Q: What does ML-DFT-r2SCAN give for Sc2Mg2PtBaZn2 in P-4m2, no. 115?
A: The bandgap calculated with spin–orbit coupling (SOC) is 0.00 eV.

Q: What does ML-DFT-HSE06 give for MgZrSi2O7 in P21/c, no. 14?
A: The bandgap calculated with spin–orbit coupling (SOC) is 6.71 eV.

Task: estimate the ML-DFT-r2SCAN result for MnCoAs2 in Pmn21, no. 31.
Answer: bandgap calculated with spin–orbit coupling (SOC) 0.00 eV

Q: What does ML-r2SCANh give for Zn8RhTi7N16 in P1, no. 1?
A: The bandgap calculated with spin–orbit coupling (SOC) is 1.36 eV.

Q: What does ML-DFT-r2SCAN give for Hf3Zn2Ir in P4/mmm, no. 123?
A: The bandgap calculated with spin–orbit coupling (SOC) is 0.00 eV.

Q: What does ML-r2SCAN+rVV10 give for (Te4)(S2O6) in P-1, no. 2?
A: The bandgap calculated with spin–orbit coupling (SOC) is 2.18 eV.

Q: What does ML-DFT-r2SCAN give for Cu5Ni5Sn4Sb4 in I4/mmm, no. 139?
A: The bandgap calculated with spin–orbit coupling (SOC) is 0.00 eV.

Task: estimate the ML-DFT-r2SCAN result for Ca10Th2MnIr10 in C2/m, no. 12.
Answer: bandgap calculated with spin–orbit coupling (SOC) 0.00 eV